# Learned estimates of DFT results for materials that may not exist

When a F vacancy defect in cubic FLaS (Ia-3) is calculated with ML-r2SCAN with HSE06 band edges (remark: further charges may be stable), the (+/0) charge transition level above the VBM is 3.09 eV.
When orthorhombic Al2As4MgSi (Pmc21) is calculated with ML-DD-RSH-CAM with spin-orbit coupling, the estimated band gap is 2.07 eV.
When the Ca3SiO(100) (Pnma)/SrTa2O6(100) (Pnma) heterointerface is calculated with ML-r2SCAN+rVV10 with HSE06 band edges, the VBM of Ca3SiO relative to SrTa2O6 is 5.19 eV.
We ran ML-DFT (r2SCAN) on Ni2B on CdS(10-10) and found that its energy per unit interface area is 1.49 J/m^2.
We ran ML-DFT (r2SCAN) on the La_Pb + Pb_La antisite pair in orthorhombic LaNb3O11Pb2 (Immm) (charge: 0) and found that its antisite pair formation energy (nearby sites) is -0.01 eV.
When the (100) face of tetragonal Ga4Pd4Rb (I422) is calculated with ML-RPBE, the DFT-RPBE CH3 adsorption energy is 0.91 eV.
When amorphous Si53Al22Na14Zr11 oxide is calculated with ML-r2SCAN with HSE06's shift (remark: a learned potential made the glass; this method failed a lab check), the estimated Tauc-plot optical bandgap is 5.96 eV.
We ran ML-r2SCAN+rVV10 on the Pt(001)–CaZrO3(001) interface (remark: this method failed a lab check) and found that its separation work is 1.58 J/m^2.
We ran ML-r2SCAN+rVV10 on triclinic Ga3InSe5 (P1) and found that its shear modulus G is 16.9 GPa.
When RhSi(100) (P213)/KBrO3(11-20) (R3m) is calculated with ML-r2SCAN+rVV10 with HSE06 band edges (remark: this method failed a lab check), the n-type barrier height is 1.30 eV.
We ran ML-hybrid DFT (HSE06) on hexagonal Bi2Ge3O9 (P63/m) and found that its static relative permittivity is 10.9.
We ran ML-r2SCAN+rVV10 on the (211) surface of Tl2CdTe2 (Ibam) and found that its surface energy per unit area is 0.31 J/m^2.